Surrogate-model predictions for possibly hypothetical materials:

ML-r2SCAN+rVV10 run on glassy tin gallium zinc oxide (Ga/(Sn+Ga+Zn) = 0.36, Zn/(Sn+Ga+Zn) = 0.25) (remark: a learned potential made the glass) finished: dens. = 5.99 g/cc
ML-r2SCAN+rVV10 run on glassy zinc germanium tin oxide (Ge/(Zn+Ge+Sn) = 0.28, Sn/(Zn+Ge+Sn) = 0.13) (remark: a learned potential made the glass) finished: dens. = 5.39 g/cc
ML-r2SCAN+rVV10 run on glassy aluminum magnesium yttrium oxide (Mg/(Al+Mg+Y) = 0.21, Y/(Al+Mg+Y) = 0.05) (remark: a learned potential made the glass) finished: dens. = 3.21 g/cc
ML-r2SCAN+rVV10 run on glassy Ga-S-Te-Se (23 at.% S, 19 at.% Te and 8 at.% Se, balance Ga) (remark: a learned potential made the glass) finished: dens. = 4.68 g/cc
ML-r2SCAN run on glassy P-Hf-Lu (19 at.% Hf and 9 at.% Lu, balance P) (remark: a learned potential made the glass) finished: dens. = 6.86 g/cc
ML-r2SCAN+rVV10 run on glassy CaSiON (23.4 at.% Ca, 19.1 at.% Si, 49.5 at.% O and 8.1 at.% N) (remark: a learned potential made the glass) finished: dens. = 2.91 g/cc
ML-r2SCAN run on amorphous Al35Zr52B13 (remark: a learned potential made the glass) finished: dens. = 5.16 g/cc
ML-r2SCAN+rVV10 run on amorphous Hf51Al40Cu9 oxide (remark: a learned potential made the glass) finished: dens. = 7.20 g/cc
ML-r2SCAN run on melt-quenched amorphous Ni-Cu-Sn (16 at.% Cu and 13 at.% Sn, balance Ni) (remark: a learned potential made the glass) finished: dens. = 9.10 g/cc
ML-r2SCAN+rVV10 run on glassy silicon calcium phosphorus oxide (Ca/(Si+Ca+P) = 0.33, P/(Si+Ca+P) = 0.16) (remark: a learned potential made the glass) finished: dens. = 2.66 g/cc
ML-r2SCAN+rVV10 run on glassy hafnium lanthanum silicon zirconium oxide (La/(Hf+La+Si+Zr) = 0.17, Si/(Hf+La+Si+Zr) = 0.09, Zr/(Hf+La+Si+Zr) = 0.07) (remark: a learned potential made the glass) finished: dens. = 7.98 g/cc
ML-r2SCAN+rVV10 run on amorphous Zn53Ga30In17 oxide (remark: a learned potential made the glass) finished: dens. = 5.70 g/cc
ML-r2SCAN+rVV10 run on glassy Te-In-Ge (26 at.% In and 21 at.% Ge, balance Te) (remark: a learned potential made the glass) finished: dens. = 5.70 g/cc
ML-r2SCAN+rVV10 run on amorphous Ti64Lu36 oxide (remark: a learned potential made the glass) finished: dens. = 6.00 g/cc
ML-r2SCAN+rVV10 run on glassy SiZrON (26 at.% Si, 10.1 at.% Zr, 47.3 at.% O and 16.6 at.% N) (remark: a learned potential made the glass) finished: dens. = 3.34 g/cc
ML-r2SCAN+rVV10 run on glassy germanium aluminum bismuth oxide (Al/(Ge+Al+Bi) = 0.37, Bi/(Ge+Al+Bi) = 0.22) (remark: a learned potential made the glass) finished: dens. = 5.00 g/cc
ML-r2SCAN run on melt-quenched amorphous Co-B-W (31 at.% B and 30 at.% W, balance Co) (remark: a learned potential made the glass) finished: dens. = 12.77 g/cc
ML-r2SCAN+rVV10 run on glassy S-Te-Ge (31 at.% Te and 11 at.% Ge, balance S) (remark: a learned potential made the glass) finished: dens. = 3.70 g/cc
ML-r2SCAN+rVV10 run on amorphous In66Sn13Zn12Ga9 oxide (remark: a learned potential made the glass) finished: dens. = 6.63 g/cc
ML-r2SCAN+rVV10 run on amorphous Sn36S11Se53 (remark: a learned potential made the glass) finished: dens. = 5.03 g/cc
ML-r2SCAN+rVV10 run on glassy hafnium silicon lanthanum oxide (Hf₀.₇₇Si₀.₁₆La₀.₀₇O₁.₉₆₅) (remark: a learned potential made the glass) finished: dens. = 8.09 g/cc
ML-r2SCAN+rVV10 run on glassy SiCaBON (36.4 at.% Si, 4.8 at.% Ca, 2.6 at.% B, 5.6 at.% O and 50.6 at.% N) (remark: a learned potential made the glass) finished: dens. = 2.94 g/cc
ML-r2SCAN+rVV10 run on amorphous Ge42Ba17P41 (remark: a learned potential made the glass) finished: dens. = 4.49 g/cc
ML-r2SCAN+rVV10 run on amorphous Zn89Si8La3 oxide (remark: a learned potential made the glass) finished: dens. = 5.28 g/cc
ML-r2SCAN run on amorphous W63Fe25Hf12 (remark: a learned potential made the glass) finished: dens. = 15.93 g/cc
ML-r2SCAN+rVV10 run on glassy phosphorus silicon barium titanium oxide (Si/(P+Si+Ba+Ti) = 0.23, Ba/(P+Si+Ba+Ti) = 0.11, Ti/(P+Si+Ba+Ti) = 0.1) (remark: a learned potential made the glass) finished: dens. = 2.93 g/cc
ML-r2SCAN+rVV10 run on glassy HfInON (28.5 at.% Hf, 7.1 at.% In, 58 at.% O and 6.4 at.% N) (remark: a learned potential made the glass) finished: dens. = 9.13 g/cc
ML-r2SCAN+rVV10 run on glassy Ti-Sn-O (cation ratio Ti:Sn = 69:31) (remark: a learned potential made the glass) finished: dens. = 4.82 g/cc
ML-r2SCAN+rVV10 run on amorphous Sn45Ga43In12 oxide (remark: a learned potential made the glass) finished: dens. = 6.18 g/cc
ML-r2SCAN run on melt-quenched amorphous Fe-Mo-Co-B (17 at.% Mo, 16 at.% Co and 14 at.% B, balance Fe) (remark: a learned potential made the glass) finished: dens. = 8.19 g/cc
ML-r2SCAN+rVV10 run on amorphous Si31Al27B22Cu20 oxide (remark: a learned potential made the glass) finished: dens. = 2.80 g/cc
ML-r2SCAN+rVV10 run on glassy tantalum germanium oxide (Ge/(Ta+Ge) = 0.49) (remark: a learned potential made the glass) finished: dens. = 5.79 g/cc